Estimates for ideal, clean interfaces

formula	theory	remark	work of separation [J/m²]
TiAl(101)–TiSi-terminated Ti5Si3(10−11) interface	estimated r2SCAN+rVV10	this method has passed no lab check, and failed one on pairs that react	3.19
Ba3SnO(100) covered by V3Ge(100)	estimated r2SCAN+rVV10	-	1.77
Si(111) covered by K2PdCl6(110)	estimated r2SCAN+rVV10	-	1.95
Mo(111) covered by Mo2N(100)	estimated r2SCAN+rVV10	-	4.05
rhombohedral LaAlO3(01-12) covered by RbLaO2(10-14)	estimated r2SCAN+rVV10	-	1.02
W(110)–LaInO3(010) interface	estimated r2SCAN+rVV10	this method failed a lab check: a work of adhesion's change between two substrates	2.87
KNbO3(100) covered by CoAsS(010)	estimated r2SCAN+rVV10	-	0.41
NdPdBi(110) covered by Hf5Te4(100)	estimated r2SCAN+rVV10	this method failed a lab check: work of separation	1.03